Learned estimates of DFT results for possibly hypothetical materials (not calculations):

At the ML-DFT (r2SCAN) level, Co3Cr on amorphous HfO2 with 7 O/nm² between them (remark: a learned potential made the glass; this method failed a lab check) shows an effective metal work function of 5.08 eV.
At the ML-r2SCAN+rVV10 level, monoclinic Au₇Ru₆Pd₁₂Fe₂Zr₃ (space group C2/m) shows a shear elastic modulus of 66 GPa.
According to ML-r2SCAN+rVV10, monoclinic potassium lead uranium telluride K₂PbUTe₄ (space group C2) has a formation enthalpy of -1.01 eV atom⁻¹.
According to ML-r2SCAN+rVV10, La2(C3H2O6)3·6H2O (space group R32) has a bulk elastic modulus of 39.3 GPa.
At the ML-r2SCAN+rVV10 level, a HgCdTe₂(100) [zincblende (110)]/PtSe₂(0001) stack (remark: this method failed a lab check) shows an ideal work of separation (W_sep) of 0.23 J m⁻².
According to ML-DFT (r2SCAN), rhombohedral cobalt germanide Co₃Ge₄ (space group R3̄m) (remark: without LO-TO splitting) has a highest-frequency Γ mode without LO–TO splitting of 292 1/cm.
According to ML-PBEsol+U, monoclinic zirconium oxide Zr₁₆O₃₁ (space group Cm) has a low-frequency dielectric constant of 34.8.
At the ML-r2SCAN+rVV10 level, K(110) on LaAlO3(10−14) (rhombohedral perovskite structure) (remark: this method failed a lab check) shows a separation work of 0.47 J m⁻².